Neural-network predictions.

- ZrPdAs2 [P4/nmm]: ML-r2SCAN ΔHf -0.80 eV atom⁻¹
- Y6Mg23Si [Fm-3m], (100) surface: ML-r2SCAN surface energy 0.95 J m-2
- CdTe/Hg0.5Cd0.5Se0.1875Te0.8125 heterostructure, (001) orientation, at the in-plane lattice constant of CdTe: ML-HSE06+SOC (remark: this method failed a lab check) ΔEv (CdTe relative to Hg0.5Cd0.5Se0.1875Te0.8125) -0.20 eV
- BiRhTe4 (2L): ML-r²SCAN+rVV10 (remark: this method failed a lab check) ideal work of separation 0.496 J m-2